{"compound": "ZrC (zirconium(IV) carbide)", "space_group": "#216", "system": "(110) slab", "method": "an ML model of the study of adsorption in HSE06 (starting from r2SCAN's structures)", "E_ads of H2O (HSE06) [eV]": -1.06}
{"compound": "Sr2TiO4 (distrontium titanate)", "space_group": "#139", "system": "Cl_O", "method": "ML-r2SCAN with HSE06 band edges", "remark": "further charges may be stable", "transition level ε(+1/0) measured from the VBM [eV]": 3.51}
{"compound": "amorphous Ta45B40Nb15 oxide", "method": "ML-r2SCAN with HSE06's shift", "remark": "a learned potential made the glass; this method failed a lab check", "predicted optical band gap (Tauc) [eV]": 4.57}
{"compound": "Si0.15625Ge0.84375/In0.6875Al0.3125P heterostructure, coherently strained to (001)-oriented Al0.5Ga0.5As0.25Sb0.75", "method": "ML-HSE06+SOC", "remark": "this method failed a lab check", "band offset CBM(In0.6875Al0.3125P) − CBM(Si0.15625Ge0.84375) [eV]": 0.57}
{"compound": "La2WO6", "space_group": "Pmn21", "system": "Mg on La's site, in the growth that favours it most", "method": "ML-r2SCAN with HSE06 band edges", "remark": "further charges may be stable", "formation energy ΔEf with the Fermi level at the center of the bandgap [eV]": 1.19}
{"compound": "TaYF8", "space_group": "#89", "method": "ML-r2SCAN and r2SCAN+rVV10", "static dielectric constant": 6.9}
{"compound": "Au3Ir5W", "space_group": "#132", "method": "ML-r²SCAN", "G-modulus [GPa]": 85}
{"compound": "W2VCsS6", "space_group": "#189", "method": "ML-HSE06, on the structure from r2SCAN", "optical dielectric constant ε∞ calculated with HSE06": 7.60}
{"compound": "Tc3Be on amorphous SiO2", "method": "ML-r²SCAN", "remark": "a learned potential made the glass", "rigid work of separation [J/m2]": 1.53}
{"compound": "Sc2NiN2(101)", "space_group": "#139", "method": "ML-r²SCAN", "surface energy γ [J/m2]": 2.13}
{"compound": "Zn8Ge8HfAs3P12", "space_group": "#5", "method": "ML-GW (G0W0 from r2SCAN)", "predicted band-gap energy [eV]": 0.68}
{"compound": "ZnGeP2 (zinc germanium diphosphide)", "space_group": "#29", "system": "(010) slab", "method": "ML-r²SCAN", "surface energy γ [J/m2]": 0.78}
{"compound": "Ga4Al2Si3Se3", "space_group": "#33", "system": "V_Se⁰, Se-rich", "method": "ML-r2SCAN+rVV10", "formation energy [eV]": 3.57}
{"compound": "Zr4Sc3TiPd56", "space_group": "P-3m1", "method": "ML-r²SCAN", "plasma energy [eV]": 3.13}
{"compound": "Nb(110)–ML HfS2 interface", "method": "ML-r2SCAN+rVV10 with HSE06 band edges", "remark": "this method failed a lab check", "Ec − EF at the interface [eV]": 0.44}
{"compound": "Fm-3m NbN(100) on P21/m Rh4Si5(001)", "method": "ML-r2SCAN+rVV10", "remark": "this method failed a lab check", "ideal work of separation [J/m2]": 2.24}
{"compound": "BiSr2Cs2As", "space_group": "#8", "method": "ML-r2SCAN+rVV10", "remark": "without LO-TO splitting", "ω_max(Γ) [cm^-1]": 157}
{"compound": "In12H17N3O2S", "space_group": "#7", "method": "ML-r2SCAN+rVV10", "electron effective mass m* [m0]": 0.48}
{"compound": "SiO2 covered by crystalline Pd3V", "method": "ML-r²SCAN", "remark": "a learned potential made the glass", "rigid work of separation [J/m2]": 0.91}
{"compound": "a-Hf–La–Si–Ba–O (21 at.% Hf, 8.9 at.% La, 3.6 at.% Si, 2.1 at.% Ba and 64.5 at.% O)", "method": "ML-r²SCAN", "remark": "a learned potential made the glass", "static dielectric constant": 18.1}
{"compound": "Hg0.3125Mg0.6875S/Al0.9375Ga0.0625As heterostructure, coherently strained to (001)-oriented In0.375Al0.625As", "method": "ML-HSE06+SOC", "remark": "this method failed a lab check", "band offset CBM(Al0.9375Ga0.0625As) − CBM(Hg0.3125Mg0.6875S) [eV]": 0.56}
{"compound": "a-Sc–Si–O (18.6 at.% Sc, 17.9 at.% Si and 63.6 at.% O)", "method": "ML-r2SCAN+rVV10", "remark": "a learned potential made the glass", "formation energy [eV per atom]": -3.35}
{"compound": "SrCl2(111) (Fm-3m)/ZnSiO3(110) (C2/c) interface", "method": "ML-r2SCAN+rVV10 with HSE06 band edges", "band offset VBM(SrCl2) − VBM(ZnSiO3) [eV]": 0.47}
{"compound": "ordered In0.5Ga1.5O3", "space_group": "#2", "system": "Mg_In, in the growth that favours it most", "method": "ML-r2SCAN with HSE06 band edges", "remark": "further charges may be stable", "formation energy ΔEf with the Fermi level at the center of the bandgap [eV]": 1.17}
{"compound": "Cmce Ga(100) on R-3m YOF(0001)", "method": "ML-r2SCAN+rVV10 with HSE06 band edges", "remark": "this method failed a lab check", "Ec − EF at the interface [eV]": 3.01}
{"compound": "amorphous Ti72Bi15Si7La6 oxide", "method": "ML-r2SCAN+rVV10", "remark": "a learned potential made the glass", "elastic modulus [GPa]": 102}
{"compound": "V2C (vanadium hemicarbide)", "space_group": "#69", "method": "ML-r²SCAN", "G-modulus [GPa]": 112}
{"compound": "Hf4Ti3Nb2C6", "space_group": "P-4b2", "method": "ML-r²SCAN", "electrical resistivity at 300 K [μΩ cm]": 35.3}
{"compound": "Nb6SrK2Cl18", "space_group": "#148", "method": "ML-r²SCAN", "effective hole mass [m0]": 8.0}
{"compound": "Zn0.5625Cd0.4375Te/CdTe on Zn0.5625Cd0.4375Te(001)", "method": "ML-HSE06+SOC", "remark": "this method failed a lab check", "band offset CBM(CdTe) − CBM(Zn0.5625Cd0.4375Te) [eV]": -0.27}
{"compound": "AgB3As2Te2", "space_group": "#115", "system": "V_B", "method": "ML-r2SCAN+rVV10 with HSE06 band edges", "remark": "further charges may be stable", "transition level ε(0/-1) measured from the VBM [eV]": 0.10}
{"compound": "NiHf4Ge4", "space_group": "#62", "method": "ML-GGA-PBEsol", "ΔHf [eV per atom]": -0.71}